Neural-network predictions for real and hypothetical materials (not simulated directly):

| crystal | symmetry | system | theory | result |
|---|---|---|---|---|
| Sn9B3Te4P2 | F-43m | (210) face | ML-r2SCAN+rVV10 | electron work function 4.50 eV |
| Ag3Ge2 | Imma | - | ML-r²SCAN | modulus of rigidity (G) 19.6 GPa |